Surrogate-model predictions

Within ML-predicted HSE06, the nearest-neighbour pair of B on the Zr sublattice and Lu substituting for Zr in monoclinic ZrO2 is found to have an energy lowering upon pairing, B_Zr(-1) + Lu_Zr(-1) → B_Zr–Lu_Zr(-2) of 0.16 eV.

Within ML-estimated HSE06, antimony replacing a silicon atom next to a Fe_i interstitial in diamond cubic Si (Fd-3m) is found to have a pair binding energy at total charge +1 of 0 eV.

Within estimated HSE06, substitutional As on the Si sublattice next to interstitial Na in low quartz (SiO2) (remark: shallow levels aren't counted) is found to have a 0/-2 transition level relative to the CBM (downward) of 0.59 eV.

Interstitially diffusing Br with charge -1 in cuprite Cu2O was studied in estimated r2SCAN, where its migration barrier equals 0.53 eV.

One Li atom in an interstitial position as a nearest neighbour of Fe at an interstitial site in baddeleyite-type HfO2 was studied in ML-HSE06, where its binding energy (positive if they attract) (Fe_i(0) + Li_i(-1) → Fe_i–Li_i(-1)) equals 0.67 eV.

Within surrogate HSE06, Sr_Zn–V_Zn pair [-2] in ZnO (P63mc) (wurtzite) is found to have an activation energy for migration of 1.51 eV.

Within ML-HSE06, the C_N-F_i pair in wurtzite GaN is found to have an association energy for C_N(+1) + F_i(+1) → C_N–F_i(+2) of 2.68 eV.

Within surrogate HSE06, lutetium substituting for gallium paired with a molybdenum atom occupying a gallium site in β-Ga2O3 (C2/m) is found to have a binding energy for Lu_Ga(0) + Mo_Ga(0) → Lu_Ga–Mo_Ga(0) of 0.06 eV.

Within estimated HSE06, I on As's site next to interstitial H in zinc-blende AlAs (remark: shallow levels aren't counted) is found to have a location of ε(+3/+1) above the valence band edge of 0.1 eV.

Within ML-HSE06, Zr on Si's site next to interstitial Mn in β-Si3N4 (remark: shallow levels aren't counted) is found to have a -1/-2 level relative to the VBM of 5.13 eV.

Within surrogate HSE06, a Mn atom occupying a La site beside a Ga_La substitution in hexagonal La2O3 is found to have a binding energy (positive if they attract) (Fermi level at mid-gap) of 0.18 eV.

Within surrogate HSE06, a complex of the C interstitial and the O_i defect at nearest-neighbour separation in hafnon, HfSiO4 (remark: shallow levels aren't counted) is found to have a (-1/-2) level measured from the valence band maximum of 4.51 eV.

Within ML-predicted HSE06, the P_Zr-Sr_Hf complex in HfZrO4 (Pc) (an ordered alloy) is found to have a stabilization energy of the pair in P_Zr(+1) + Sr_Hf(-2) → P_Zr–Sr_Hf(-1) of 1.08 eV.

Within estimated HSE06, a nearest-neighbor pair of a vacant C site and Ge at a C site in diamond (C) (remark: shallow levels aren't counted) is found to have a position of the +1/0 level above the VBM of 0.3 eV.

Within ML-predicted r2SCAN, Si(i) in the +2 charge state in BAs (zinc-blende) is found to have a migration energy of 1.57 eV.

P on Al's site next to interstitial Fe in rhombohedral perovskite LaAlO3 was studied in estimated HSE06, where its binding energy of the pair in charge state +5 equals -0.72 eV.